Estimates, from a fitted model

# ML-estimated elastic constant c12 [GPa]; ML-estimated bulk modulus [GPa]; ML-estimated temperature of fusion [kelvins]; ML-estimated enthalpy of formation [eV/atom]
tristrontium dinitride: 42.5 61 1527 -0.70
Mg0.99Ba0.01O2H2: 42.0 41 1032 -1.9
Co0.68Mn2.32Ga: 77 120 1353 -0.22
AgCaF3 (Pm-3m): 49.0 69 1138 -2.9
Cu0.87Sn0.13: 109 130 1177 -0.04
NbSb: 115 130 1944 -0.38
YbFe3: 70 110 1439 -0.05
TaGe3: 82 140 1527 -0.22
Zr0.94Hf0.06C0.94 (Fm-3m): 100 220 3595 -1.1
Ta0.95W0.05: 160 210 3103 -0.01
V3Ge0.8Al0.2: 130 170 1859 -0.34
In4Ru: 52 76 1009 -0.15
F2: 3.57 4.0 78.0 -0.22
Cs0.85Na0.15F: 14.1 26 874 -2.9
Ba0.94Sr0.06 (Im-3m): 7.8 10 971 -0.03
Ta0.1W0.9: 195 300 3435 -0.06
europium triiodide: 8.5 17 841 -1.5
MoCoF6: 3.23 18 925 -2.5
Zn4Ce: 43.7 68 1212 -0.33
MnSi2: 71 150 1498 -0.28
MnGa3: 51 90 950 -0.17
Ti0.96Zr0.04N0.98: 131 300 3077 -1.8
Pd2Cr2Nb2Ce: 98 140 1518 -0.23